None of the values below was calculated or measured; each is a machine-learned estimate of what the named method would yield. Some random noise has been added.

Going by surrogate HSE06, the binding energy (isolated defects minus complex) for neutral pair from neutral constituents for a calcium–hafnium defect pair (Ca_Si–Hf_i) in zinc-blende Si0.5Ge0.5 (ordered alloy structure) should be 2.8 eV.
According to surrogate HSE06, the binding energy (positive if they attract) (between neutral defects) for an interstitial Mn atom neighboring a lattice vacancy in Si-I equals 3.26 eV.
Evaluating the binding energy (positive if they attract) (between neutral defects) for the Re-Sc pair (Re_Si–Sc_Si) in zinc-blende Si0.5Ge0.5 (ordered mixed crystal) with surrogate HSE06 gives about 0.55 eV.
We report the surrogate HSE06 total complex binding energy (summed formation energies of the neutral constituents minus that of the neutral cluster) for the vacancy-centred Se2In2V cluster in elemental silicon as 8.0 eV.
The surrogate HSE06 overall cluster binding energy (all species neutral, positive when more stable than the fully separated parts) for a vacancy decorated with one Al and two Zn on adjacent substitutional sites in Ge is 1.8 eV.
As for a cluster of one B and one Bi substituted next to a vacancy in diamond cubic silicon (remark: all defects neutral), the cumulative binding energy with surrogate HSE06 comes out at 2.85 eV.
